ML-r2SCAN+rVV10 gives cubic Er2MgTe4 [Fd-3m, No. 227] a bulk modulus B of 45.9 GPa.
ML-r2SCAN meta-GGA gives the (110) surface of PrHf2Ge2Au [Pbam] a surface formation energy of 1.43 J m-2.
ML-r2SCAN+rVV10 gives amorphous La10.9Te9.8Ge9.8Hf4.6O64.9 (remark: a learned potential made the glass) a Young's modulus of elasticity of 65 GPa.
ML-r2SCAN meta-GGA gives tetragonal Al7CdSr6Y6 [I4/mcm, No. 140] an enthalpy of formation of -0.30 eV per atom.
ML-r2SCAN+rVV10 gives amorphous Nb27.7La1.2O71.1 (remark: a learned potential made the glass) a formation energy E_f of -2.88 eV per atom.
ML-HSE06 hybrid DFT gives tetragonal Be4Cu3Pt5Tl [I-4, No. 82] an estimated band-gap energy of 0.00 eV.
ML-G0W0 with spin-orbit coupling predicts that BaHf3SiO9 [I4/m] has an estimated band-gap energy of 6.55 eV.
ML-r2SCAN meta-GGA gives orthorhombic Hf2O12P3Tl [Immm, No. 71] a G-modulus of 58 GPa.
ML-r2SCAN meta-GGA gives monoclinic Ag3Cl7Ge [Cm, No. 8] (remark: without LO-TO splitting) a highest optical phonon frequency at Γ of 364 cm⁻¹.
ML-r2SCAN meta-GGA predicts that Ti7NbO16 [P4mm] has an estimated band-gap energy of 0.00 eV.
an ML model of a dielectric-dependent hybrid with spin–orbit coupling predicts that β-Al1.25In0.25Ga0.5O3/β-Al0.75Ga1.25O3 on β-AlGaO3(001) (remark: this method failed a lab check) has an electron barrier from β-Al1.25In0.25Ga0.5O3 into β-Al0.75Ga1.25O3 of 0.04 eV.
an ML model of a dielectric-dependent hybrid with spin–orbit coupling gives the NaSbO3/PbHf0.25Ti0.75O3 heterojunction, pseudomorphic on PbSn0.5Ti0.5O3(001) (remark: this method failed a lab check) a hole barrier from NaSbO3 into PbHf0.25Ti0.75O3 of -1.62 eV.
ML-r2SCAN meta-GGA gives the cubic potassium hexafluoroantimonate (100) surface [Fm-3m, No. 225] (from the bulk band edges) an ionization energy of 10.19 eV.
ML-r2SCAN+rVV10 predicts that bilayer TaTi2Te3 (remark: this method failed a lab check) has a separation work of 0.390 J m-2.
ML-HSE06 with spin–orbit coupling predicts that the GaAs/Cd0.6875Mg0.3125S heterojunction, pseudomorphic on Ge(110) (remark: this method failed a lab check) has an electron barrier from GaAs into Cd0.6875Mg0.3125S of -0.28 eV.
ML-r2SCAN+rVV10, without spin-orbit coupling, over all directions gives orthorhombic Se4SnY2 [Pmm2, No. 25] a conduction-band effective mass of 0.42 m₀.
an ML model of a dielectric-dependent hybrid with spin–orbit coupling gives the BaTiO3/SrTi0.75Ge0.25O3 heterojunction, pseudomorphic on SrTiO3(001) (remark: this method failed a lab check) a hole barrier from BaTiO3 into SrTi0.75Ge0.25O3 of 0.19 eV.
an ML model of a dielectric-dependent hybrid with spin–orbit coupling gives CaHfO3/Ba0.5Sr0.5Hf0.5Ge0.5O3 on YSc0.25In0.75O3(001) (remark: this method failed a lab check) an electron barrier from CaHfO3 into Ba0.5Sr0.5Hf0.5Ge0.5O3 of 0.01 eV.
ML-r2SCAN meta-GGA predicts that monoclinic Ag4C3Mo2S3 [C2/c, No. 15] has an enthalpy of formation of -0.17 eV per atom.
ML-r2SCAN meta-GGA gives orthorhombic Ge5O12Ru [Cmmm, No. 65] a m_h* of 3.7 m₀.
ML-r2SCAN+rVV10 gives bilayer FeCoTe4 (remark: this method failed a lab check) a separation work of 0.566 J m-2.
ML-r2SCAN meta-GGA gives tetragonal BrDyLa2O4 [P4/mmm, No. 123] a conduction-band effective mass of 0.69 m₀.
ML-r2SCAN meta-GGA predicts that the tetragonal As4SiSnZn2 (101) surface [I-42m, No. 121] (from the bulk band edges) has an ionization energy of 4.81 eV.
ML-r2SCAN meta-GGA gives the crystalline Lu/a-ZrO2 interface, with 4.5 interfacial O atoms per nm² (remark: a learned potential made the glass; this method failed a lab check) an EWF of 3.45 eV.